# Properties predicted by machine learning (not first-principles results)

ML-DFT (r2SCAN) run on largely disordered Hf3Ir/a-ZrO2 interface (remark: a learned potential made the glass; this method failed a lab check) finished: effective work function = 3.6 eV
ML-DFT (r2SCAN) run on crystalline Ta3W/a-Al2O3 interface (remark: a learned potential made the glass; this method failed a lab check) finished: effective work function = 4.1 eV
ML-DFT (r2SCAN) run on Y3Tl on amorphous Al2O3 (remark: a learned potential made the glass; this method failed a lab check) finished: effective work function = 3.4 eV
ML-DFT (r2SCAN) run on CaSb/a-Al2O3 interface (remark: a learned potential made the glass; this method failed a lab check) finished: effective work function = 3.5 eV
ML-DFT (r2SCAN) run on largely disordered Mg3Ba/a-HfO2 interface (remark: a learned potential made the glass; this method failed a lab check) finished: effective work function = 3.2 eV
ML-DFT (r2SCAN) run on crystalline Ru3Ta/a-ZrO2 interface, interfacial oxygen 4.5 nm⁻² (remark: a learned potential made the glass; this method failed a lab check) finished: effective work function = 4.4 eV
ML-DFT (r2SCAN) run on Tc3Pd/a-Al2O3 interface (remark: a learned potential made the glass; this method failed a lab check) finished: effective work function = 4.4 eV
ML-DFT (r2SCAN) run on largely disordered ReZr/a-ZrO2 interface, interfacial oxygen 7 nm⁻² (remark: a learned potential made the glass; this method failed a lab check) finished: effective work function = 3.6 eV